These calculated values have been blurred a little, so none is exact

| formula | symmetry | case | functional | result |
|---|---|---|---|---|
| monoclinic zirconium(IV) oxide | P2_1/c, #14 | Cl_O-Hf_Zr complex | approximate HSE06 | binding energy for Cl_O′ + Hf_Zr^× -> (Cl_O–Hf_Zr)′ (> 0 is attractive) 0.09 eV |
| ordered Hf0.5Zr0.5O2 | Pc, #7 | La_Hf-Ti_Hf complex, an ordered alloy | approximate HSE06 | binding energy for La_Hf^× + Ti_Hf^× -> (La_Hf–Ti_Hf)^× (> 0 is attractive) -0.09 eV |